Zr3Sn electrode on a-Al2O3 | ML-r2SCAN (remark: a learned potential made the glass) | unrelaxed work of separation 1.87 J/m²
In3Ta electrode on a-HfO2 | ML-r2SCAN (remark: a learned potential made the glass) | unrelaxed work of separation 0.63 J/m²
Mn3Zr electrode on a-HfSiO4, with 7 O/nm² at the interface | ML-r2SCAN (remark: a learned potential made the glass) | unrelaxed work of separation 1.95 J/m²
HfMg electrode on a-SiO2 | ML-r2SCAN (remark: a learned potential made the glass) | unrelaxed work of separation 1.52 J/m²
TlSr on amorphous HfSiO4 | ML-r2SCAN (remark: a learned potential made the glass) | unrelaxed work of separation 1.89 J/m²
InFe electrode on a-HfO2 | ML-r2SCAN (remark: a learned potential made the glass) | unrelaxed work of separation 0.42 J/m²
CaRu electrode on a-Al2O3, with 7 O/nm² at the interface | ML-r2SCAN (remark: a learned potential made the glass) | unrelaxed work of separation 2.37 J/m²
crystalline MoTi electrode on a-HfSiO4 | ML-r2SCAN (remark: a learned potential made the glass) | unrelaxed work of separation 2.78 J/m²
TlTa on amorphous ZrO2 | ML-r2SCAN (remark: a learned potential made the glass) | unrelaxed work of separation 0.57 J/m²
crystalline Tc3Al electrode on a-ZrO2 | ML-r2SCAN (remark: a learned potential made the glass) | unrelaxed work of separation 2.18 J/m²
Be3Sc electrode on a-ZrO2 | ML-r2SCAN (remark: a learned potential made the glass) | unrelaxed work of separation 3.89 J/m²
Fe3Hf electrode on a-ZrO2 | ML-r2SCAN (remark: a learned potential made the glass) | unrelaxed work of separation 3.43 J/m²
crystalline Ta3Pd electrode on a-Al2O3 | ML-r2SCAN (remark: a learned potential made the glass) | unrelaxed work of separation 3.13 J/m²
Lu3Ga electrode on a-HfO2 | ML-r2SCAN (remark: a learned potential made the glass) | unrelaxed work of separation 3.94 J/m²
Zr3W on amorphous ZrO2 with 2 O/nm² between them | ML-r2SCAN (remark: a learned potential made the glass) | unrelaxed work of separation 4.03 J/m²
Sc3Au electrode on a-ZrO2 | ML-r2SCAN (remark: a learned potential made the glass) | unrelaxed work of separation 4.51 J/m²
crystalline RuN electrode on a-HfSiO4, with 2 O/nm² at the interface | ML-r2SCAN (remark: a learned potential made the glass) | unrelaxed work of separation 1.50 J/m²
Au3Pd electrode on a-SiO2 | ML-r2SCAN (remark: a learned potential made the glass) | unrelaxed work of separation 0.11 J/m²
crystalline Ta3Ni electrode on a-SiO2 | ML-r2SCAN (remark: a learned potential made the glass) | unrelaxed work of separation 2.48 J/m²
crystalline Hf3Au electrode on a-SiO2 | ML-r2SCAN (remark: a learned potential made the glass) | unrelaxed work of separation 2.88 J/m²
Nb3Zr on amorphous HfO2 with 2 O/nm² between them | ML-r2SCAN (remark: a learned potential made the glass) | unrelaxed work of separation 3.33 J/m²
crystalline MoWC2 electrode on a-SiO2 | ML-r2SCAN (remark: a learned potential made the glass) | unrelaxed work of separation 0.56 J/m²
crystalline NbW electrode on a-Al2O3, with 4.5 O/nm² at the interface | ML-r2SCAN (remark: a learned potential made the glass) | unrelaxed work of separation 2.20 J/m²
crystalline Ag3Zr electrode on a-ZrO2 | ML-r2SCAN (remark: a learned potential made the glass) | unrelaxed work of separation 2.53 J/m²